Learned estimates of DFT results for possibly hypothetical materials (not simulated directly).

According to ML-r2SCAN, the (112) surface of Li8Ag (space group I4/mmm) has a surface energy σ of 0.53 J m⁻².